However they are worded, all statements below give machine-learned estimates of the named method's results, not calculations or measurements. Some random noise has been added.

The estimated r2SCAN meta-GGA functional places the work of separation after relaxation for Pd(111) in contact with ZrO2(210) (polar orthorhombic hafnia type) across an interface containing Ti at 0.19 monolayer coverage (remark: not checked against measurements) at 1.53 J/m2.
For an overlayer of La(111) on CrB-type VB(101) with 5.9 atoms/nm² of C at the buried interface (remark: this method has passed no lab check, and failed one on pairs that react), we find the estimated r²SCAN+rVV10 relaxed adhesion energy (work per area to split the interface, minimized over which surface keeps the impurity) to be 2.84 J/m2.
In the estimated r2SCAN meta-GGA description of Ce(001) on anti-CdI2-type Ta2C(01-12) with 2.7e14 atoms/cm² of C between them (remark: not checked against measurements), the work of separation is 3.4 J/m2.
In this work, the relaxed separation energy per unit area for Cu(111) on rock salt-type LiF(110) with 13.4 O atoms per square nanometre where the two meet (remark: not checked against measurements) at the estimated r2SCAN meta-GGA level is 0.8 J/m2.
The predicted relaxed film-substrate work of separation for Rh(001) on lithium niobate-type LiNbO3(11-20) with H at a coverage of 0.45 ML between them (remark: not checked against measurements), using estimated r2SCAN meta-GGA, is 0.6 J/m2.
Property: work of separation (relaxed separated slabs minus the joined interface, per unit area, with the impurity on its preferred side); system: an overlayer of Y(0001) on rock salt-type MgO(001) with B at a dose of 6.8e14 cm^-2 at the buried interface (remark: not checked against measurements); estimated r2SCAN meta-GGA value: about 0.47 J/m2.
Evaluating the separation energy per unit area (after relaxation, impurity kept on the side that minimizes the energy) for the Rh(111)/SiO2(101) (α-cristobalite type) stack with F at a dose of 3.7e14 cm^-2 between the layers (remark: this method failed a lab check: a work of adhesion's change between two substrates) with estimated r²SCAN+rVV10 gives 0.8 J/m2.
The estimated r²SCAN+rVV10 value of the relaxed separation energy per unit area for the Pd(001)/rock salt-type MgO(110) interface with Al at 10.7 atoms per nm² (remark: this method failed a lab check: a work of adhesion's change between two substrates) is 2.21 J/m2.
Note on a layer of Pt(111) on a substrate of rhombohedral trifluoride-type AlF3(01-12) with 1.3e15 F atoms per square centimetre sandwiched between them (remark: not checked against measurements): work of separation after relaxation with estimated r2SCAN meta-GGA is 0.13 J/m2.
The predicted relaxed adhesion energy (work per area to split the interface, minimized over which surface keeps the impurity) for B-terminated aluminium diboride-type ZrB2(0001) coated with Ru(0001), with O at an areal density of 9.0 nm^-2 at the boundary (remark: this method has passed no lab check, and failed one on pairs that react), using estimated r²SCAN+rVV10, is about 1.0 J/m2.
System: the Bi(0001)/Sc-terminated aluminium diboride-type ScB2(0001) interface after the addition of 8.1 atoms/nm² of Zr (remark: this method has passed no lab check, and failed one on pairs that react); functional: estimated r²SCAN+rVV10; relaxed work of adhesion: 1.70 J/m2.
Estimated r²SCAN+rVV10 | the In(101)/rock salt-type SrO(001) stack with F at 6.7 atoms per nm² between the layers (remark: this method failed a lab check: a work of adhesion's change between two substrates) | relaxed adhesion energy (work per area to split the interface, minimized over which surface keeps the impurity) | 1.0 J/m2
Density functional theory with estimated r²SCAN+rVV10 puts the relaxed separation work (lower of the values for leaving the impurity on the film or on the substrate) for a layer of Ag(111) on a substrate of Mo-terminated CuAl2-type Mo2B(001) with 6.5e14 Mg atoms per square centimetre sandwiched between them (remark: this method has passed no lab check, and failed one on pairs that react) at 2.5 J/m2.
For the NiAl(110)/antifluorite-type Li2O(110) interface with 7.9 atoms/nm² of B (remark: not checked against measurements), we find the estimated r2SCAN meta-GGA separation energy per unit area (after relaxation, impurity kept on the side that minimizes the energy) to be about 2.3 J/m2.
The estimated r²SCAN+rVV10 result for the relaxed work of separation (impurity left on the energetically preferred surface) of W(110) on molybdenum disilicide-type WSi2(101) with 0.45 ML of S where the two meet (remark: this method has passed no lab check, and failed one on pairs that react) is 1.29 J/m2.
Note on TiN(001) on La-terminated X1 oxyorthosilicate-type La2SiO5(010) with 13.7 H atoms per square nanometre between them (remark: not checked against measurements): film-substrate work of separation (including relaxation, with the impurity remaining on the surface where it is more stable) with estimated r2SCAN meta-GGA is about 0.8 J/m2.
The relaxed separation work that estimated r2SCAN meta-GGA assigns to a layer of Mo(110) on a substrate of aluminium diboride-type ScB2(10-11) with Cr at an areal density of 10.7 nm^-2 sandwiched between them (remark: not checked against measurements) is about 4.08 J/m2.
Estimated r²SCAN+rVV10 | a layer of Au(001) on a substrate of aluminium diboride-type ScB2(10-11) with 5.7 atoms of F per square nanometre sandwiched between them (remark: this method has passed no lab check, and failed one on pairs that react) | work of separation after relaxation | 1.03 J/m2
